Surrogate-model predictions.

According to ML-r²SCAN+rVV10, orthorhombic Mo₃NaSe₃ in #62 has a states at the Fermi level of 0.095 per eV per atom.
At the ML-r2SCAN level, tetragonal CoInSb₂ in #87 shows a states at the Fermi level of 0.376 per eV per atom.
According to ML-r2SCAN, hexagonal Ce₂N in #194 has a states at the Fermi level of 0.93 per eV per atom.
According to ML-r2SCAN, CuTi4 in I4/m has a states at the Fermi level of 0.98 per eV per atom.
At the ML-r2SCAN level, orthorhombic Ag₂BaBiGe in #44 shows a states at the Fermi level of 0.309 per eV per atom.
According to ML-r2SCAN, monoclinic Ni₁₄Si₁₀Ta₇Y₂ in #11 has a states at the Fermi level of 0.491 per eV per atom.
At the ML-r2SCAN level, LaY3V4B28Rh2 in Cmcm shows a states at the Fermi level of 0.184 per eV per atom.
At the ML-r2SCAN level, monoclinic titanium(III) sulfide in #11 shows a states at the Fermi level of 0.258 per eV per atom.
According to ML-r2SCAN, rhombohedral Ge₄La₈Sn₅ in #160 has a states at the Fermi level of 0.313 per eV per atom.
According to ML-r²SCAN+rVV10, monoclinic GaS₅Y₆ in #12 has a states at the Fermi level of 0.322 per eV per atom.
According to ML-r2SCAN, rhombohedral Au₄FeMg₈Ru in #166 has a states at the Fermi level of 0.364 per eV per atom.
At the ML-r2SCAN level, orthorhombic RuV₆Y in #65 shows a states at the Fermi level of 0.99 per eV per atom.